{"formula": "Sr4TeS3", "sg": "R-3m", "xc": "ML-r²SCAN and r²SCAN+rVV10", "highest polar LO phonon frequency [cm⁻¹]": 274}
{"formula": "triclinic RbHIF₇", "sg": "P-1", "xc": "ML-DFT (r2SCAN)", "highest polar LO phonon frequency [cm⁻¹]": 2794}
{"formula": "tetragonal GaZnCuSe₃", "sg": "I-42d", "xc": "ML-r²SCAN and r²SCAN+rVV10", "highest polar LO phonon frequency [cm⁻¹]": 265}
{"formula": "Ba5As3H", "sg": "P63/mcm", "xc": "ML-r²SCAN and r²SCAN+rVV10", "highest polar LO phonon frequency [cm⁻¹]": 637}